# Output of a DFT surrogate (not simulated directly)

compound; space group; method; G [GPa]
AuAl3; P63/mmc; ML-DFT-r2SCAN; 33.7